{"formula": "Li24AsP7Se32", "sg": "Cm, #8", "xc": "ML-r²SCANh", "E_form [eV per atom]": -0.92}
{"formula": "VFe2Si2", "sg": "I4mm, #107", "xc": "ML-r2SCAN", "E_form [eV per atom]": -0.27}
{"formula": "GdIn2O4", "sg": "Cm, #8", "xc": "ML-r2SCAN", "E_form [eV per atom]": -2.37}
{"formula": "Hf4ZrScRu6", "sg": "P4/mmm", "xc": "ML-r2SCAN", "E_form [eV per atom]": -0.83}